cubic HfPtZn2 (F-43m)
functional: ML-r²SCAN
cohesive energy Ec: 4.36 eV/atom

tetragonal AgMnOSe (P4/nmm)
functional: ML-r²SCAN
cohesive energy Ec: 3.80 eV/atom

monoclinic NaMgZr2F11 (C2/m)
functional: ML-r²SCAN
cohesive energy Ec: 5.48 eV/atom

Mn4CuBi4 (C2/m)
functional: ML-r²SCAN
cohesive energy Ec: 2.87 eV/atom

orthorhombic BaRaSb (C2221)
functional: ML-r²SCAN
cohesive energy Ec: 3.05 eV/atom

trigonal NbPtNO6 (P-31c)
functional: ML-r²SCAN
cohesive energy Ec: 4.95 eV/atom

tetragonal CsK5Mg6F18 (P4/mmm)
functional: ML-r2SCAN+rVV10
cohesive energy Ec: 4.69 eV/atom

tetragonal Ni4Zn2SnGe (P4/mmm)
functional: ML-r²SCAN
cohesive energy Ec: 3.77 eV/atom

tetragonal MnPt8 (I4/mmm)
functional: ML-r²SCAN
cohesive energy Ec: 5.65 eV/atom

tetragonal La5Pd2Te (I4/mcm)
functional: ML-r²SCAN
cohesive energy Ec: 4.64 eV/atom

KAl2SbO6 (P1)
functional: ML-r²SCAN
cohesive energy Ec: 5.24 eV/atom

tetragonal Cu4PtIn3Te8 (P-4)
functional: ML-r²SCAN
cohesive energy Ec: 3.18 eV/atom

monoclinic Cs12Pa3TaO16 (P2/m)
functional: ML-r2SCAN+rVV10
cohesive energy Ec: 5.11 eV/atom

Y2Zn3Al (Fmmm)
functional: ML-r²SCAN
cohesive energy Ec: 3.18 eV/atom

orthorhombic La2Au4Ag5 (Fmmm)
functional: ML-r²SCAN
cohesive energy Ec: 3.66 eV/atom

tetragonal CrIn4 (I4/m)
functional: ML-r²SCAN
cohesive energy Ec: 2.60 eV/atom